Estimated by a model fitted to DFT

formula  method  remark  work of separation [J/m²]
TmTl(110) on a cubic TaN(100) substrate  surrogate r2SCAN+rVV10  -  2.07
LaGa$_2$(0001) on a VB$_2$(10$\bar{1}$1) substrate  surrogate r2SCAN+rVV10  -  2.53
Ti(10$\bar{1}$1) on a TbMg(100) substrate  surrogate r2SCAN+rVV10  -  2.8
Nb$_4$O$_5$(201) on a LaH$_2$(111) substrate  surrogate r2SCAN+rVV10  -  2
Y-terminated YB$_2$(11$\bar{2}$1) (aluminium diboride structure) with a W(110) overlayer  surrogate r2SCAN+rVV10  this method has passed no lab check, and failed one on pairs that react  2.39
PrN(100) on a MgSc$_2$S$_4$(100) substrate  surrogate r2SCAN+rVV10  -  0.87
IrO$_2$(110) on a NbB(010) substrate  surrogate r2SCAN+rVV10  -  5.16
CdF$_2$(111) (fluorite structure) with a RuAl(110) overlayer  surrogate r2SCAN+rVV10  this method failed a lab check: a work of adhesion's change between two substrates  1.1
PtCoO$_2$(0001) on a NbGe$_2$(0001) substrate  surrogate r2SCAN+rVV10  -  5.71
P63/mmc Lu(10-10) on P6/mmm ScB2(11-20)  surrogate r2SCAN+rVV10  -  4.13
CdAs$_2$(110) on a CuAlTe$_2$(110) substrate  surrogate r2SCAN+rVV10  -  0.62
TaN(10$\bar{1}$1) [P$\bar{6}$m2] on a CaZrO$_3$(100) substrate  surrogate r2SCAN+rVV10  this method failed a lab check: work of separation  2.68
HfTe$_5$(010) on an Al(110) substrate  surrogate r2SCAN+rVV10  -  0.53
Sb$_2$O$_3$(100) (valentinite structure) with an AgMg(110) overlayer  surrogate r2SCAN+rVV10  this method failed a lab check: a work of adhesion's change between two substrates  0.3
TiRe(100) on a CuAl(001) substrate  surrogate r2SCAN+rVV10  -  4.11
Li(100) on a NbIr(101) substrate  surrogate r2SCAN+rVV10  -  2.04
TaN(10$\bar{1}$0) [P$\bar{6}$2m] on a ScGe$_2$(010) substrate  surrogate r2SCAN+rVV10  -  3.24
V$_5$Si$_3$(100) on a ZnSb$_2$O$_6$(100) substrate  surrogate r2SCAN+rVV10  this method failed a lab check: work of separation  4.31
LaRh$_2$(111) on a cubic ZnS(110) substrate  surrogate r2SCAN+rVV10  this method failed a lab check: work of separation  1.51
P42/mnm MoO2(001) on Pm-3m CsPbCl3(100)  surrogate r2SCAN+rVV10  this method failed a lab check: work of separation  0.96
ScPtSb(110) on a CaCl$_2$(110) substrate  surrogate r2SCAN+rVV10  -  0.5
Fm-3m Co2MnSi(110) on I-4 Zr3Te(100)  surrogate r2SCAN+rVV10  -  3.11
Sb$_2$Se$_3$(101) on an AlInAs$_2$(001) [zincblende (100)] substrate  surrogate r2SCAN+rVV10  -  0.45
Fm-3m Pd(111) on Pnma PtSi(101)  surrogate r2SCAN+rVV10  -  3.58